Estimates, from a fitted model

ML-estimated band-gap energy [eV]:
Lu<sub>4</sub>O<sub>4</sub>S<sub>3</sub>, 2.85
Al<sub>0.72</sub>Zn<sub>1.1</sub>Ga<sub>1.08</sub>Ge<sub>0.1</sub>O<sub>4</sub>, 5.01
Al2S2.94O0.06, 3.96
Cu<sub>3</sub>Na<sub>2</sub>O<sub>14</sub>Si<sub>5</sub>, 3.30
Mg<sub>0.98</sub>Cr<sub>2</sub>Cd<sub>0.02</sub>Te<sub>4</sub>, 0.75
BKO<sub>4</sub>Si, 7.61
B<sub>0.8</sub>Sb<sub>0.2</sub>, 2.32
CsF<sub>0.1</sub>Br<sub>0.9</sub>, 6.99
Mn7GeIO5, 2.60
Cd<sub>6</sub>InSb<sub>7</sub>Sr<sub>3</sub>, 0.36
As<sub>4</sub>GeMg<sub>2</sub>Si, 1.69
La3W2Cl21, 3.10
Cs<sub>0.99</sub>Rb<sub>0.01</sub>CdCl<sub>3</sub>, 4.93
Ag<sub>5</sub>Br<sub>16</sub>I<sub>3</sub>Pb<sub>4</sub>Rb<sub>6</sub>, 2.38
Cl<sub>2</sub>NaO<sub>8</sub>V, 3.17
BNCl (C2/m), 4.80
Sr3Ca3GeMoO7, 1.90
Bi<sub>2</sub>Ge<sub>2</sub>SeTe<sub>4</sub>, 0.39
Al<sub>0.95</sub>Ga<sub>0.05</sub>As<sub>0.7</sub>Sb<sub>0.3</sub>, 1.74
Cd<sub>0.25</sub>Pb<sub>0.75</sub>Cl<sub>2</sub>, 4.33
Mn<sub>0.4</sub>Cr<sub>0.6</sub>SiTe<sub>3</sub>, 0.46
Fe<sub>2</sub>P<sub>2</sub>Zn, 0.46
Co<sub>2</sub>Eu<sub>3</sub>La<sub>3</sub>O<sub>31</sub>V<sub>8</sub>, 2.53
O<sub>8</sub>Sr<sub>2</sub>V<sub>2</sub>Zn, 3.31